Estimated by a model fitted to DFT

Crystal; Functional; Remark; Work of separation [J/m²]
film of YbSi2(11-20) on Re(0001); surrogate r2SCAN+rVV10; -; 3.5
Fm-3m HfN(100) on I4/mcm Mo5Si3(100); surrogate r2SCAN+rVV10; -; 3.2
film of NiAs(10-11) on Bi2O2Te(101); surrogate r2SCAN+rVV10; this method failed a lab check: work of separation; 1
Al3Sc(111) on TiAl-ended Ti3AlN(001) (antiperovskite structure); surrogate r2SCAN+rVV10; this method has passed no lab check, and failed one on pairs that react; 2.5
film of GdTaO4(010) on TlInSe2(100); surrogate r2SCAN+rVV10; -; 0.4
film of Nb3S4(10-10) on MgCN2(01-12); surrogate r2SCAN+rVV10; this method failed a lab check: work of separation; 0.9
film of ZnPtF6(01-12) on Au2O3(010); surrogate r2SCAN+rVV10; -; 0.7
film of AgGaSe2(101) on FeSi(110); surrogate r2SCAN+rVV10; -; 1.6
film of Mo3B2(110) on CsICl2(10-11); surrogate r2SCAN+rVV10; this method failed a lab check: work of separation; 2.5
Al(111) on MoO2(100) (tugarinovite structure); surrogate r2SCAN+rVV10; this method has passed no lab check, and failed one on pairs that react; 2
film of Ti3AlC(111) on CaMg2N2(0001); surrogate r2SCAN+rVV10; this method failed a lab check: work of separation; 2.3
P63/m Ti3Se4(10-10) on P63/mmc Pm(0001); surrogate r2SCAN+rVV10; -; 1.9
film of VIr3(111) on Ru(10-11); surrogate r2SCAN+rVV10; -; 6
film of V(110) on NaBr(100); surrogate r2SCAN+rVV10; this method failed a lab check: work of separation; 0.5
film of NbIr(101) on TiSi(001); surrogate r2SCAN+rVV10; -; 3.8
film of FeRh(110) on GaGeTe(0001); surrogate r2SCAN+rVV10; this method failed a lab check: work of separation; 0.8
P4/nmm AgLaOS(001) on R-3 La4Ti3O12(0001); surrogate r2SCAN+rVV10; -; 1.1
Fm-3m ThN(100) on R-3c AlF3(01-12); surrogate r2SCAN+rVV10; this method failed a lab check: work of separation; 1
C2/m TaTe2(20-1) on F-43m CdTe(110); surrogate r2SCAN+rVV10; this method failed a lab check: work of separation; 0.2
film of MgPd(111) on Mg4Nb2O9(0001); surrogate r2SCAN+rVV10; this method failed a lab check: work of separation; 1.4
film of FeSi2(010) on TeO2(100); surrogate r2SCAN+rVV10; -; 1.8
I4/mcm Ta2B(001) on Pm-3m ScF3(100); surrogate r2SCAN+rVV10; this method failed a lab check: work of separation; 1
P-6m2 WN(10-10) on I-4 ZnIn2Te4(001); surrogate r2SCAN+rVV10; this method failed a lab check: work of separation; 0.4
La(001) deposited on SrMoO4(001); surrogate r2SCAN+rVV10; this method failed a lab check: a work of adhesion's change between two substrates; 1.4
film of V3B2(110) on Pt(100); surrogate r2SCAN+rVV10; -; 6.4
P63/mmc Re(0001) on Pm-3m TlCl(100); surrogate r2SCAN+rVV10; this method failed a lab check: work of separation; 0.5
film of ScNiSb(110) on NdAlO3(11-20); surrogate r2SCAN+rVV10; -; 1.4
film of Nb2C(011) on Sn(100); surrogate r2SCAN+rVV10; -; 2.3
film of Lu2WO6(101) on t-HfO2(001); surrogate r2SCAN+rVV10; -; 1.9
AgMg(110) deposited on SnO2(100); surrogate r2SCAN+rVV10; this method failed a lab check: a work of adhesion's change between two substrates; 1.8
Cd(0001) deposited on TaB(111); surrogate r2SCAN+rVV10; this method has passed no lab check, and failed one on pairs that react; 2.1
film of XeF4(10-2) on KZnF3(110); surrogate r2SCAN+rVV10; -; 0.7